Provenance: each value below was estimated by a machine-learned model emulating the named method, and none was calculated or measured. Some random noise has been added.

Property: work of separation (relaxed, with the impurity staying on whichever surface gives the lower energy); system: the Rh(001)/SnO2(110) (rutile structure) junction incorporating N impurities at 7.0e14 cm⁻² (remark: this method failed a lab check: a work of adhesion's change between two substrates); ML-estimated r2SCAN+rVV10 value: about 0.9 J/m².
We consider MgF2(110) (rutile structure) coated with Ag(001), with 4.0e14 C atoms per square centimetre at the boundary (remark: this method failed a lab check: a work of adhesion's change between two substrates), for which the ML-estimated r2SCAN+rVV10 relaxed separation energy per unit area is about 0.55 J/m2.
Checked the ML-estimated r2SCAN relaxed interfacial work of separation for TaN-ended Ta2N(10-11) (ε-Fe2N structure) coated with Mo(110), with an amount of N equivalent to 1/3 ML at the boundary (remark: not checked against measurements) and got 2.75 J/m².
For the relaxed film-substrate work of separation of ilmenite-type ZnTiO3(0001) coated with Ir(111), with O at a coverage of 0.62 ML at the boundary (remark: this method failed a lab check: a work of adhesion's change between two substrates), ML-estimated r2SCAN+rVV10 yields 0.7 J/m2.
With the ML-estimated r2SCAN+rVV10 functional, the relaxed separation energy per unit area for an interface holding F at a coverage of 0.83 ML between Re(0001) and MoC(10-10) (tungsten carbide structure) (remark: this method has passed no lab check, and failed one on pairs that react) works out to about 0.3 J/m².
Result for Ir(111) bonded to VN(001) (rock salt structure) with 8.7 atoms of Cl per square nanometre in between (remark: not checked against measurements), ML-estimated r2SCAN level, work of separation: about 0.45 J/m².
The ML-estimated r2SCAN+rVV10 relaxed work of separation (cost per unit area of detaching the film, with the impurity on the more favourable face) for Al(111) on Ti-ended Ti5Si3(0001) (Mn5Si3 structure) with 0.14 ML of H trapped beneath the film (remark: this method has passed no lab check, and failed one on pairs that react) is 2.43 J/m².
The ML-estimated r2SCAN result for the relaxed separation energy per unit area of Ru(0001) on Zr-ended CaZrO3(010) (orthorhombic perovskite structure) with 11.4 C atoms per square nanometre trapped beneath the film (remark: not checked against measurements) is 1.2 J/m2.
For Ir(111)/RuB2(110) (ruthenium diboride structure) with B at 0.36 monolayer coverage between film and substrate (remark: this method has passed no lab check, and failed one on pairs that react), ML-estimated r2SCAN+rVV10 gives the separation energy per unit area (after relaxation, impurity kept on the side that minimizes the energy) as 3.58 J/m2.
Going by ML-estimated r2SCAN+rVV10, the relaxed work of separation (cost per unit area of detaching the film, with the impurity on the more favourable face) for TiN(001) on baddeleyite-type HfO2(111) with 0.42 ML of O where the two meet (remark: this method failed a lab check: a work of adhesion's change between two substrates) should be about 1.3 J/m2.
If you need the relaxed film-substrate work of separation for the Pt3Sn(111)-on-O-ended delafossite-type PdCoO2(0001) interface carrying B at a coverage of 1/3 ML (remark: this method has passed no lab check, and failed one on pairs that react), ML-estimated r2SCAN+rVV10 gives about 2.98 J/m².
For a layer of Sb(0001) on a substrate of S-ended Ti2SC(0001) (211 MAX structure) with P at 0.57 monolayer coverage sandwiched between them (remark: not checked against measurements), ML-estimated r2SCAN gives the relaxed film-substrate work of separation as about 0.1 J/m².
For Pd(111) in contact with rutile-type RuO2(110) across an interface containing O impurities at 8.9e14 cm⁻² (remark: not checked against measurements), ML-estimated r2SCAN gives the relaxed separation energy per unit area as 1.1 J/m2.
At the ML-estimated r2SCAN+rVV10 level, the relaxed adhesion energy (work per area to split the interface, minimized over which surface keeps the impurity) for the Ag(111)/N-ended Ta2N(11-21) (ε-Fe2N structure) stack with 2.9 Ti atoms per square nanometre between the layers (remark: this method has passed no lab check, and failed one on pairs that react) is 1.8 J/m².
Using ML-estimated r2SCAN+rVV10, we find that the impurity-modified work of separation for the Au(111)/HfN(110) (rock salt structure) interface after the addition of Ti at a dose of 9.0e14 cm^-2 (remark: this method has passed no lab check, and failed one on pairs that react) is 4.6 J/m².
The separation energy per unit area (after relaxation, impurity kept on the side that minimizes the energy) for the Pd(111)/baddeleyite-type HfO2(111) stack with S at 3.1 atoms per nm² between the layers (remark: not checked against measurements), according to ML-estimated r2SCAN, is 0.14 J/m².
